These calculated values have been blurred a little, so none is exact.

Method: approximate HSE06 hybrid DFT; property: binding energy (positive if they attract) (between neutral defects); structure: the (F$_{O}$ + N$_{O}$) complex in theta-aluminium oxide; value: about 4.8 eV.
Approximate r2SCAN meta-GGA predicts the upper bound on the migration barrier (in all three dimensions) for vacancy-assisted diffusion of substitutional Mg on Ga sites in wurtzite gallium mononitride (#186, -4 charge state) (remark: The guest and the vacancy have formal charges of one sign, so they may repel, and be kept together only by the definition) to be 2.5 eV.
When the AlN/GaN(0001) interface is treated with approximate HSE06 hybrid DFT, the valence band offset (AlN less GaN) is -0.58 eV.
The table lists the approximate PBE0 binding energy (positive if they attract) (Ta_Hf(0) + v_Hf(-4) → Ta_Hf–v_Hf(-4)) for the (Ta$_{Hf}$ + V$_{Hf}$) complex in monoclinic hafnium zirconate (HfZrO$_{4}$) (#7, an ordered alloy) (remark: Ta_Hf–v_Hf(-4) may not be converged; v_Hf can rearrange into a lower defect) as 0.0 eV.
What does approximate HSE06+SOC give for the shift of the electron barrier of As for Si in plane 1 (site 7, with 1 Ti and 3 Si as neighbours) at a contact of amorphous Ti0.50Si0.50 on Si, wide sample 5? about -0.1 eV.
